# Properties predicted by machine learning for real and hypothetical materials (not simulated directly)

[ML-HSE06 + SOC] In0.5625Ga0.4375As0.125Sb0.875/In0.25Al0.75As0.6875Sb0.3125 on InAs(110) (remark: this method failed a lab check): valence-band offset (In0.5625Ga0.4375As0.125Sb0.875 minus In0.25Al0.75As0.6875Sb0.3125) = 0.71 eV
[ML-r2SCAN] Sc8N5 (R-3m, No. 166), V(N) (q = 0) center, nitrogen-rich environment: formation energy E_f = 4.74 eV